Rough figures, taken from calculations and perturbed at random.

If approximate HSE06 + SOC (Ansatz) is used for B for Si in plane 3 (site 1, with 4 Si as neighbours) at a contact of amorphous Ti0.50Si0.50 on Si, sample 23, the resulting n-SBH change is about 0.5 eV.
Based on approximate r2SCAN (VASP, unrelaxed), the n-SBH change for Sb for Ge in plane 3 (site 4, with 4 Si as neighbours) at a contact of amorphous Ni0.50(Si,Ge)0.50 on Si0.5Ge0.5, sample 2 is estimated at about -0.6 eV.
Approximate r2SCAN (Ansatz, on VASP's structure) n-SBH change for Ga for Si in plane 2 (site 1, with 1 Ge and 3 Si as neighbours) at a contact of amorphous Ti0.50(Si,Ge)0.50 on Si0.5Ge0.5, sample 13: 0.18 eV.
Approximate HSE06 + SOC puts the n-SBH change for Al for Si in plane 1 (site 2, with 1 Ti, 2 Ge and 2 Si as neighbours) at a contact of amorphous Ti0.50(Si,Ge)0.50 on Si0.5Ge0.5, sample 9 at 0.1 eV.
Note that the approximate r2SCAN (VASP, relaxed) n-SBH change for substitutional S at the Ge site with 4 Ti and 2 Ge neighbours (site 8) on the amorphous side of the a-Ti$_{0.50}$(Si,Ge)0.50/Si$_{0.5}$Ge$_{0.5}$ interface (wide sample 3) is 0.04 eV.
Note that the approximate r2SCAN (Ansatz, on VASP's structure) n-SBH change for a substitutional selenium impurity at the amorphous-Ti$_{0.50}$Si$_{0.50}$-on-Si contact (sample 13, atomic plane 1, Si site 2, first shell of 2 Ti and 3 Si) is about -0.31 eV.
In the approximate HSE06 + SOC description of Sn for Si in plane 3 (site 3, with 4 Si as neighbours) at a contact of amorphous Mo0.33Si0.67 on Si, sample 2, the n-SBH change is -0.04 eV.
